Estimated by a model fitted to DFT

monoclinic Nb₂Se₃(101̄) deposited on hexagonal Ti₃Se₄(101̄0) by estimated r2SCAN+rVV10 => work per unit area to separate the interface into two free surfaces 1.6 J m⁻²
R-3m MgCN2(01-12) on I4/mmm CaO2(001) by estimated r2SCAN+rVV10 => work per unit area to separate the interface into two free surfaces 0.67 J m⁻²
orthorhombic WTe₂(001) deposited on cubic CdSe(100) by estimated r2SCAN+rVV10 (remark: this method failed a lab check: work of separation) => work per unit area to separate the interface into two free surfaces 0.34 J m⁻²
P42/mnm RuO2(100) on P63/mmc Hf(0001) by estimated r2SCAN+rVV10 => work per unit area to separate the interface into two free surfaces 6.52 J m⁻²
orthorhombic Cu₂SnTe₃(010) deposited on orthorhombic RuSb₂(010) by estimated r2SCAN+rVV10 (remark: this method failed a lab check: work of separation) => work per unit area to separate the interface into two free surfaces 1.12 J m⁻²
hexagonal YSi₂(101̄0) deposited on hexagonal YB₂(101̄0) by estimated r2SCAN+rVV10 => work per unit area to separate the interface into two free surfaces 3.38 J m⁻²
Fm-3m PbTe(110) on P21/m TiS3(10-1) by estimated r2SCAN+rVV10 => work per unit area to separate the interface into two free surfaces 0.4 J m⁻²
Be(0001) on BN(110) (zinc blende structure) by estimated r2SCAN+rVV10 (remark: this method failed its lab check) => reversible work per unit area to separate the interface into two free surfaces 1.51 J m⁻²
Ce(001) in contact with Mg-terminated KMgF₃(001) by estimated r2SCAN+rVV10 (remark: this method failed a lab check: a work of adhesion's change between two substrates) => reversible work per unit area to separate the interface into two free surfaces 0.73 J m⁻²
orthorhombic FeAl₃Si₂(110) deposited on L12 NbRh₃(111) by estimated r2SCAN+rVV10 => work per unit area to separate the interface into two free surfaces 4.26 J m⁻²
Cmcm TiSi2(010) on P41212 SiO2(001) by estimated r2SCAN+rVV10 (remark: this method failed a lab check: work of separation) => work per unit area to separate the interface into two free surfaces 2.57 J m⁻²
TiAl3-type NbGa₃(001) deposited on monoclinic TaSb₂(001) by estimated r2SCAN+rVV10 => work per unit area to separate the interface into two free surfaces 2.91 J m⁻²
hexagonal Co(0001) deposited on hexagonal LaZn₅(101̄0) by estimated r2SCAN+rVV10 => work per unit area to separate the interface into two free surfaces 3.06 J m⁻²
I4/m Nb5Te4(100) on Pnma Ni2Si(100) by estimated r2SCAN+rVV10 => work per unit area to separate the interface into two free surfaces 1.25 J m⁻²
rhombohedral Bi₄Se₃(0001) deposited on pyrochlore Bi₂Ir₂O₇(100) by estimated r2SCAN+rVV10 => work per unit area to separate the interface into two free surfaces 0.6 J m⁻²
full-Heusler Co₂FeAl(110) deposited on trigonal Si₃N₄(101̄0) by estimated r2SCAN+rVV10 (remark: this method failed a lab check: work of separation) => work per unit area to separate the interface into two free surfaces 1.99 J m⁻²